{"formula": "O-ended PtCoO2(01−11) (delafossite type)/CuPd(110) interface", "xc": "ML-r2SCAN+rVV10", "remark": "this method failed a lab check", "interfacial work of separation [J/m2]": 2.31}
{"formula": "Ca(111) on ZnO(11−20) (wurtzite structure)", "xc": "ML-r2SCAN+rVV10", "remark": "this method failed a lab check", "interfacial work of separation [J/m2]": 2.11}
{"formula": "LaB6(111) (calcium hexaboride type)/Ir(111) interface", "xc": "ML-r2SCAN+rVV10", "remark": "this method failed a lab check", "interfacial work of separation [J/m2]": 3.07}
{"formula": "TiB(210) (FeB type)/Sn(100) interface", "xc": "ML-r2SCAN+rVV10", "remark": "this method failed a lab check", "interfacial work of separation [J/m2]": 2.21}
{"formula": "AgMg(110) on In2O3(110) (bixbyite structure)", "xc": "ML-r2SCAN+rVV10", "remark": "this method failed a lab check", "interfacial work of separation [J/m2]": 1.81}
{"formula": "YPO4(100) (zircon type)/Sb(0001) interface", "xc": "ML-r2SCAN+rVV10", "remark": "this method failed a lab check", "interfacial work of separation [J/m2]": 0.33}
{"formula": "Al-ended Ti2AlC(0001) (211 MAX type)/Pt(111) interface", "xc": "ML-r2SCAN+rVV10", "remark": "this method failed a lab check", "interfacial work of separation [J/m2]": 4.85}
{"formula": "Au(111) on B-ended ScB2(0001) (aluminium diboride structure)", "xc": "ML-r2SCAN+rVV10", "remark": "this method failed a lab check", "interfacial work of separation [J/m2]": 2.90}
{"formula": "HfO2(001) (baddeleyite structure)/TiN(001) interface", "xc": "ML-r2SCAN+rVV10", "remark": "this method failed a lab check", "interfacial work of separation [J/m2]": 1.40}
{"formula": "Al(111) on Sc-ended ScB2(0001) (aluminium diboride structure)", "xc": "ML-r2SCAN+rVV10", "remark": "this method failed a lab check", "interfacial work of separation [J/m2]": 2.82}
{"formula": "Pt2Si(112) (ThH2 type)/Pt3Sn(111) interface", "xc": "ML-r2SCAN+rVV10", "remark": "this method failed a lab check", "interfacial work of separation [J/m2]": 2.99}
{"formula": "PtSi(210) (MnP type)/CuPd(110) interface", "xc": "ML-r2SCAN+rVV10", "remark": "this method failed a lab check", "interfacial work of separation [J/m2]": 3.11}
{"formula": "MgCO3(10−14) (calcite type)/Ag(001) interface", "xc": "ML-r2SCAN+rVV10", "remark": "this method failed a lab check", "interfacial work of separation [J/m2]": 0.45}
{"formula": "MoN(10−11) (δ-MoN type)/Ta(110) interface", "xc": "ML-r2SCAN+rVV10", "remark": "this method failed a lab check", "interfacial work of separation [J/m2]": 4.90}
{"formula": "TiO2-ended SrTiO3(001) (cubic perovskite type)/AgMg(110) interface", "xc": "ML-r2SCAN+rVV10", "remark": "this method failed a lab check", "interfacial work of separation [J/m2]": 1.35}
{"formula": "Os(0001) on BaWO4(001) (scheelite structure)", "xc": "ML-r2SCAN+rVV10", "remark": "this method failed a lab check", "interfacial work of separation [J/m2]": 0.86}
{"formula": "BaF2(111) (fluorite type)/Ir(001) interface", "xc": "ML-r2SCAN+rVV10", "remark": "this method failed a lab check", "interfacial work of separation [J/m2]": 0.66}
{"formula": "RuB2(110) (ruthenium diboride type)/Pt(001) interface", "xc": "ML-r2SCAN+rVV10", "remark": "this method failed a lab check", "interfacial work of separation [J/m2]": 4.54}
{"formula": "Pd(111) on GaPO4(01−12) (berlinite structure)", "xc": "ML-r2SCAN+rVV10", "remark": "this method failed a lab check", "interfacial work of separation [J/m2]": 0.91}
{"formula": "B2O3(01−11) (trigonal boria type)/Ru(0001) interface", "xc": "ML-r2SCAN+rVV10", "remark": "this method failed a lab check", "interfacial work of separation [J/m2]": 0.62}
{"formula": "N-ended MoN(11−20) (δ-MoN type)/Ga(010) interface", "xc": "ML-r2SCAN+rVV10", "remark": "this method failed a lab check", "interfacial work of separation [J/m2]": 1.31}
{"formula": "Cu(111) on NaTaO3(001) (orthorhombic perovskite structure)", "xc": "ML-r2SCAN+rVV10", "remark": "this method failed a lab check", "interfacial work of separation [J/m2]": 0.80}
{"formula": "YF3(001) (β-YF3 type)/Sr(001) interface", "xc": "ML-r2SCAN+rVV10", "remark": "this method failed a lab check", "interfacial work of separation [J/m2]": 0.81}